tetragonal VBrF2 in P4/mmm, V–Br antisite pair, charge: 0 by ML-r2SCAN+U → E_f (close antisite pair) 5.4 eV